# Neural-network predictions for materials that may not exist (not calculations)

Q: What does ML-RPBE give for the (211) facet of Rh2MoIn (No. 123)?
A: The ΔE_C (RPBE) is 1.72 eV.

Q: What does ML-r²SCAN give for the (001) facet of Bi2SO6 (No. 64) (from the bulk band edges)?
A: The ionisation energy is 6.29 eV.

Q: What does ML-r²SCAN give for O solute in Au at 500 K?
A: The intergranular segregation free energy is -0.39 eV.

Task: estimate the ML-r²SCAN result for the (10-10) facet of RhCu6 (No. 166).
Answer: surface energy σ 1.80 J/m2

Q: What does an ML model of a dielectric-dependent hybrid + spin-orbit coupling give for the K0.5Na0.5Ta0.25Nb0.75O3/PbHf0.5Zr0.5O3 interface on a (001) Sr0.5Pb0.5TiO3 substrate (remark: this method failed a lab check)?
A: The conduction band step from K0.5Na0.5Ta0.25Nb0.75O3 to PbZr0.5Hf0.5O3 is 0.80 eV.

Q: What does ML-r2SCAN+rVV10 give for Fm-3m Li2S(110) on Pm-3m UO3(100) (remark: this method failed a lab check)?
A: The W_sep is 1.03 J/m2.

Q: What does ML-r2SCAN with HSE06 band edges give for Tl_Pb in PbSi2O6 (No. 15) (remark: further charges may be stable)?
A: The (0/−1) thermodynamic transition level above the valence band edge is 1.67 eV.

Task: estimate the ML-r2SCAN+U result for MgCrO4 (No. 63).
Answer: effective mass of electrons 3.3 m_e

Q: What does ML-r2SCAN+rVV10 give for amorphous As24Se36Te40 (remark: a learned potential made the glass)?
A: The density is 5.04 g/cm³.

Task: estimate the ML-r2SCAN+rVV10 result for a-Ge0.16Te0.55S0.29 (remark: a learned potential made the glass).
Answer: Young's modulus (Y) 18.2 GPa

Q: What does ML-r2SCAN+rVV10 give for HfN2Br2 (No. 12)?
A: The hole effective mass is 2.32 m_e.

Q: What does ML-r2SCAN+rVV10 give for Pm-3m SrTiO3(100) on I41/amd HfSiO4(110) (remark: this method failed a lab check)?
A: The W_sep is 1.20 J/m2.